{"compound": "LaScO3/Ba0.5Sr0.5GeO3 heterojunction, coherently strained to (001)-oriented SrTiO3", "method": "an ML model of a dielectric-dependent hybrid with spin–orbit coupling", "remark": "this method failed a lab check", "conduction band offset (Ba0.5Sr0.5GeO3 relative to LaScO3) [eV]": -4.04}
{"compound": "Sr2Au2Bi", "space_group": "C2/c", "method": "ML-r²SCAN+rVV10", "E_form [eV/atom]": -0.83}
{"compound": "β-Al0.25In0.25Ga1.5O3/β-(Al0.375Ga0.625)2O3 heterojunction, coherently strained to (001)-oriented β-Al0.25In0.25Ga1.5O3", "method": "an ML model of a dielectric-dependent hybrid with spin–orbit coupling", "remark": "this method failed a lab check", "conduction band offset (β-Al0.75Ga1.25O3 relative to β-Al0.25In0.25Ga1.5O3) [eV]": 0.57}
{"compound": "Fe3Cu2In3", "space_group": "P4/mmm", "method": "ML-r²SCAN", "modulus of elasticity in shear [GPa]": 40.0}
{"compound": "elpasolite Cs2LiLaI6", "method": "ML-r²SCAN+U", "estimated bandgap energy [eV]": 3.48}
{"compound": "Y9Mg4Zr3Ru8", "space_group": "P4/mmm", "method": "ML-r²SCAN", "mean linear CTE at 300 K [×10⁻⁶ K⁻¹]": 9.3}
{"compound": "non-crystalline Se-Sb-Ge-S (15 at.% Sb, 10 at.% Ge and 9 at.% S, balance Se)", "method": "ML-r²SCAN with HSE06's shift", "remark": "a learned potential made the glass; this method failed a lab check", "estimated E_Tauc [eV]": 1.55}
{"compound": "Zr3TiMn4O16", "space_group": "C2/c", "method": "ML-r²SCAN, quasi-harmonic to first order", "r²SCAN orientation-averaged coefficient of linear thermal expansion at 300 K [×10⁻⁶ K⁻¹]": 6.1}
{"compound": "As2TeS2", "space_group": "Pnma", "method": "ML-HSE06", "high-frequency dielectric constant": 15.2}
{"compound": "BaSnO3", "space_group": "Pm-3m", "system": "tin-site antimony", "method": "ML-HSE06", "remark": "further charges may be stable", "(+/0) CTL above the VBM [eV]": 2.57}
{"compound": "Ca2FeMoO6", "space_group": "C2/m", "system": "(0 0 1) facet, from the bulk band edges", "method": "ML-HSE06", "IP [eV]": 3.51}
{"compound": "Fr2Ba3Mg4F16", "space_group": "P312", "system": "(0001) facet", "method": "ML-r²SCAN", "surface energy [J m-2]": 0.37}
{"compound": "Ba12Y4P2O11", "space_group": "P-6m2", "method": "ML-r²SCAN", "modulus of elasticity in shear [GPa]": 25.2}
{"compound": "Ba3AlF9", "space_group": "Pnma", "system": "aluminum-site silicon", "method": "ML-HSE06", "remark": "further charges may be stable", "(+/0) CTL above the VBM [eV]": 6.96}
{"compound": "ThSn3N", "space_group": "C222", "system": "(001) surface", "method": "ML-r²SCAN", "surface energy [J m-2]": 0.47}
{"compound": "Li3MnNiCrMo2O8", "space_group": "C222", "method": "ML-r²SCAN+U", "E_form [eV/atom]": -2.01}
{"compound": "SrCu7F12", "space_group": "C2/m", "method": "ML-r²SCAN", "bulk modulus [GPa]": 62}
{"compound": "CdAuS2", "space_group": "P-1", "system": "temperature: 300", "method": "ML-r²SCAN", "mean κ_lat at 300 K with no phonon–isotope scattering (r2SCAN phonon BTE) [W m-1 K-1]": 2.14}
{"compound": "InAsP (43.75% P)/InAlP (6.25% In) heterojunction, coherently strained to (001)-oriented GaAs", "method": "ML-HSE06 with spin–orbit coupling", "remark": "this method failed a lab check", "valence band offset (InAs0.5625P0.4375 relative to In0.0625Al0.9375P) [eV]": 0.94}
{"compound": "ZnCdTe (93.75% Zn)/SiGe (90.625% Ge) heterojunction, coherently strained to (001)-oriented GaSb", "method": "ML-HSE06 with spin–orbit coupling", "remark": "this method failed a lab check", "valence band offset (Zn0.9375Cd0.0625Te relative to Si0.09375Ge0.90625) [eV]": -0.80}
{"compound": "bilayer Mo2FeCl10", "method": "ML-r²SCAN+rVV10", "remark": "this method failed a lab check", "interfacial work of separation [J m-2]": 0.212}
{"compound": "non-crystalline tellurium aluminum gallium yttrium oxide (Te0.52Al0.35Ga0.07Y0.06O1.76)", "method": "ML-r²SCAN+rVV10", "remark": "a learned potential made the glass", "modulus of elasticity in tension [GPa]": 64}
{"compound": "Sn(100)–PtTe2 monolayer interface", "method": "ML-r²SCAN+rVV10 with HSE06 band edges", "remark": "this method failed a lab check", "n-type SBH [eV]": 0.68}
{"compound": "SnGe (90.625% Ge)/Al0.3125Ga0.6875As0.6875P0.3125 heterojunction, coherently strained to (110)-oriented GaAs", "method": "ML-HSE06 with spin–orbit coupling", "remark": "this method failed a lab check", "valence band offset (Sn0.09375Ge0.90625 relative to Al0.3125Ga0.6875As0.6875P0.3125) [eV]": 1.03}
{"compound": "BiNbSe2", "space_group": "R-3m", "system": "(0001) facet", "method": "ML-r²SCAN", "surface energy [J m-2]": 0.26}
{"compound": "Nb2MnIrO8", "space_group": "P-1", "method": "ML-r²SCAN+U", "conduction-band effective mass [m_0]": 3.8}
{"compound": "trigonal IrGe4(0001)/rhombohedral Bi2Se3(0001) interface", "method": "ML-r²SCAN+rVV10", "remark": "this method failed a lab check", "separation work [J m-2]": 0.73}
{"compound": "Ba5Sc4Ge", "space_group": "C2/m", "system": "neutral vacant barium site, Ba-rich", "method": "ML-r²SCAN", "formation energy [eV]": 1.02}
{"compound": "ZnSTe (81.25% Te)/AlGaSb (93.75% Al) heterojunction, coherently strained to (001)-oriented GaSb", "method": "ML-HSE06 with spin–orbit coupling", "remark": "this method failed a lab check", "conduction band offset (Al0.9375Ga0.0625Sb relative to ZnS0.1875Te0.8125) [eV]": 0.25}
{"compound": "BaCeAgSe3", "space_group": "Cmcm", "system": "Se on Ce's site, in the growth that favours it most", "method": "ML-r²SCAN+rVV10 with HSE06 band edges", "remark": "further charges may be stable", "ΔH_f (E_F = E_VBM + E_g/2) [eV]": 1.75}
{"compound": "TaSe3 homobilayer", "method": "ML-r²SCAN+rVV10", "remark": "this method failed a lab check", "interfacial work of separation [J m-2]": 0.381}
{"compound": "non-crystalline niobium tungsten hafnium zirconium oxide (Nb0.29W0.29Hf0.27Zr0.15O2.435)", "method": "ML-r²SCAN", "remark": "a learned potential made the glass", "static dielectric constant": 15.1}